Estimates for ideal, clean interfaces

compound, method, remark, W_sep [J/m²]
Im-3m Li(110) on Fm-3m NaBr(100), estimated r2SCAN+rVV10, this method failed a lab check: work of separation, 0.3
I41/amd Mo2N (101)/P42/nmc ZrO2 (101) interface, estimated r2SCAN+rVV10, this method failed a lab check: work of separation, 2.2
Sc(0001) on TiN(110) (rock salt structure), estimated r2SCAN+rVV10, "this method has passed no lab check, and failed one on pairs that react", 4
P21 AsS2 (100)/Fddd RuAl2 (101) interface, estimated r2SCAN+rVV10, -, 1.6
F-43m InAs (111)A/F-43m AlSb (111)A interface, estimated r2SCAN+rVV10, -, 1.5
P-3m1 CaCd2As2 (10-11)/Pnnm OsP2 (101) interface, estimated r2SCAN+rVV10, -, 1
4H SiC (11-20)/Pna21 CdP2 (100) interface, estimated r2SCAN+rVV10, -, 1.1
Pm-3m ScPt3 (100)/Fd-3m MgAl2O4 (100) interface, estimated r2SCAN+rVV10, this method failed a lab check: work of separation, 2.7
Cmcm CaAg (010)/Ibam Ti6Ge5 (110) interface, estimated r2SCAN+rVV10, -, 2
Pm-3m LuMg(100) on Fm-3m KBr(100), estimated r2SCAN+rVV10, this method failed a lab check: work of separation, 0.4
P42/mmc PtS (112)/P42/mnm MgF2 (100) interface, estimated r2SCAN+rVV10, -, 0.3
Fd-3m LaMg2(100) on I4/mmm NbPd3(001), estimated r2SCAN+rVV10, -, 3
I41md TaAs (103)/P21/m Zn3Mo2O9 (001) interface, estimated r2SCAN+rVV10, this method failed a lab check: work of separation, 0.7
Pnma Ru2Si (010)/Pca21 HfO2 (100) interface, estimated r2SCAN+rVV10, this method failed a lab check: work of separation, 1.5
Pm-3m NiAl (110)/R-3m KHoS2 (0001) interface, estimated r2SCAN+rVV10, this method failed a lab check: work of separation, 0.3
Fm-3m DyH2 (110)/I4/mcm Ba3SiO5 (112) interface, estimated r2SCAN+rVV10, this method failed a lab check: work of separation, 0.9